Surrogate-model predictions

Compound  Symmetry  Case  Theory  Result
m-HfO₂  -  complex formed by Hf-site Be and Hf-site Ba  ML-hybrid DFT (HSE06)  pair binding energy (> 0 is attractive) for (Ba_Hf-Be_Hf)⁻² from Ba_Hf⁰ + Be_Hf⁻² 2.5 eV
tetragonal GeO₂  -  complex formed by Ge-site Lu and O-site Cl  ML-estimated hybrid DFT (HSE06)  pair binding energy (> 0 is attractive) for (Cl_O-Lu_Ge)⁺¹ from Cl_O⁺¹ + Lu_Ge⁰ 0.41 eV
diamond cubic Si  Fd-3m  interstitial Cr next to interstitial H  ML-predicted hybrid DFT (HSE06)  pair binding energy (> 0 is attractive) for p-type limit, E_F = E_v 0.26 eV
alpha-Al₂O₃  -  complex formed by an interstitial Co atom and O-site F  estimated hybrid DFT (HSE06)  pair binding energy (> 0 is attractive) for (F_O-Coᵢ)⁺¹ from F_O⁺¹ + Coᵢ⁰ 0.4 eV